Estimates for ideal, clean interfaces

P4/mmm CoPt(001) on Fm-3m CdF2(111) was studied in ML-r2SCAN+rVV10 (remark: this method failed a lab check: work of separation), where its work of separation per unit area equals 1.12 J/m^2.
P-6m2 MoC(10-10) on P-1 Nb2Se9(001) was studied in ML-r2SCAN+rVV10 (remark: this method failed a lab check: work of separation), where its work of separation per unit area equals 0.99 J/m^2.
Within ML-r2SCAN+rVV10, hexagonal Pm(0001)/tetragonal Ni₂B(110) is found to have a work of separation per unit area of 3.87 J/m^2.
Within ML-r2SCAN+rVV10, orthorhombic ZnGeN₂(010)/orthorhombic CaTiO₃(010) is found to have a work of separation per unit area of 2.31 J/m^2.
Within ML-r2SCAN+rVV10, tetragonal TiAlN₂(001) [rock salt (100)]/cubic Ge(100) (remark: this method failed a lab check: work of separation) is found to have a work of separation per unit area of 2.14 J/m^2.
Within ML-r2SCAN+rVV10, P-62m TaN(11-20) on Pnma GdAlO3(001) (remark: this method failed a lab check: work of separation) is found to have a work of separation per unit area of 1.73 J/m^2.
cubic SrTiO₃(100)/cubic YNiBi(110) was studied in ML-r2SCAN+rVV10, where its work of separation per unit area equals 1.53 J/m^2.
P6/mmm AlB2(10-11) on I4/mmm TaNi2(001) was studied in ML-r2SCAN+rVV10, where its work of separation per unit area equals 3.76 J/m^2.
Within ML-r2SCAN+rVV10, tetragonal CuAlTe₂(110)/tetragonal InGaAs₂(112) [zincblende (110)] is found to have a work of separation per unit area of 1.23 J/m^2.
Within ML-r2SCAN+rVV10, cubic V(110)/cubic MgS(100) (remark: this method failed a lab check: work of separation) is found to have a work of separation per unit area of 1.66 J/m^2.
Fm-3m NbN(100) on Pm-3m MgAu(100) was studied in ML-r2SCAN+rVV10, where its work of separation per unit area equals 2.54 J/m^2.
rhombohedral PtTe(0001)/orthorhombic Ag₂BaSnS₄(010) was studied in ML-r2SCAN+rVV10 (remark: this method failed a lab check: work of separation), where its work of separation per unit area equals 0.36 J/m^2.
rhombohedral ZnPtF₆(011̄2)/monoclinic Bi₂O₃(010) was studied in ML-r2SCAN+rVV10, where its work of separation per unit area equals 0.37 J/m^2.
Within ML-r2SCAN+rVV10, rhombohedral KDyS₂(0001)/hexagonal BaAgP(0001) is found to have a work of separation per unit area of 1.01 J/m^2.
Within ML-r2SCAN+rVV10, cubic Cu(110)/tetragonal CdSnP₂(110) (remark: this method failed a lab check: work of separation) is found to have a work of separation per unit area of 1.91 J/m^2.
R-3c LaAlO3(01-12) on P21/m Bi2In4S9(001) was studied in ML-r2SCAN+rVV10, where its work of separation per unit area equals 0.93 J/m^2.
Within ML-r2SCAN+rVV10, cubic LaMg₃(111)/rhombohedral In₆WO₁₂(0001) (remark: this method failed a lab check: work of separation) is found to have a work of separation per unit area of 2.52 J/m^2.
Within ML-r2SCAN+rVV10, Pm-3m PdCu3(111) on Fm-3m Pt(111) is found to have a work of separation per unit area of 3.83 J/m^2.
rhombohedral Sr₃V₂O₈(0001)/hexagonal AlN(112̄0) was studied in ML-r2SCAN+rVV10, where its work of separation per unit area equals 1.25 J/m^2.
Within ML-r2SCAN+rVV10, I4/m Ti4O5(001) on I4/mmm Sr4As2O(001) (remark: this method failed a lab check: work of separation) is found to have a work of separation per unit area of 1.44 J/m^2.
Cmce Ga(111) on P-6m2 WC(10-10) was studied in ML-r2SCAN+rVV10, where its work of separation per unit area equals 2.42 J/m^2.
Fm-3m Ca(110) on Fm-3m KI(110) was studied in ML-r2SCAN+rVV10 (remark: this method failed a lab check: work of separation), where its work of separation per unit area equals 0.33 J/m^2.
Within ML-r2SCAN+rVV10, cubic TbAs(100)/cubic CdTe(100) (remark: this method failed a lab check: work of separation) is found to have a work of separation per unit area of 0.56 J/m^2.
Within ML-r2SCAN+rVV10, P63/mmc VP(10-10) on I4/mmm TiAl3(001) is found to have a work of separation per unit area of 3.22 J/m^2.